Estimated by a model fitted to DFT

ML-estimated r2SCAN+rVV10 run on KCl (100) deposited on Hf2N2S (0001) finished: separation work = 0.3 J m-2
ML-estimated r2SCAN+rVV10 run on In (001) deposited on ZnF2 (100) (remark: this method failed a lab check: work of separation) finished: separation work = 0.4 J m-2
ML-estimated r2SCAN+rVV10 run on I4/mcm CuAl2(211) on I4/mmm In(101) finished: separation work = 1.5 J m-2
ML-estimated r2SCAN+rVV10 run on Al3Sc (111) on top of MoN (10−11) (remark: this method has passed no lab check, and failed one on pairs that react) finished: ideal work of separation (W_sep) = 3.4 J m-2
ML-estimated r2SCAN+rVV10 run on Tb (0001) deposited on Rb2PtCl6 (111) (remark: this method failed a lab check: work of separation) finished: separation work = 2.1 J m-2
ML-estimated r2SCAN+rVV10 run on ZrB2 (11-20) deposited on Ge (111) (remark: this method failed a lab check: work of separation) finished: separation work = 2.7 J m-2
ML-estimated r2SCAN+rVV10 run on Ga (010) on top of Y2Si2O7 (111) (remark: this method failed a lab check: a work of adhesion's change between two substrates) finished: ideal work of separation (W_sep) = 0.6 J m-2
ML-estimated r2SCAN+rVV10 run on PtGe (001) deposited on NbAs (103) finished: separation work = 1.7 J m-2
ML-estimated r2SCAN+rVV10 run on P-3m1 SiTe2(0001) on C2/m Hf2Te(001) finished: separation work = 1 J m-2
ML-estimated r2SCAN+rVV10 run on LuS (100) deposited on V8N (100) finished: separation work = 2.7 J m-2
ML-estimated r2SCAN+rVV10 run on Ti5Al2C3 (0001) deposited on FeBO3 (0001) (remark: this method failed a lab check: work of separation) finished: separation work = 3.5 J m-2
ML-estimated r2SCAN+rVV10 run on I41/amd Sn(110) on C2/m GaTe(20-1) (remark: this method failed a lab check: work of separation) finished: separation work = 0.3 J m-2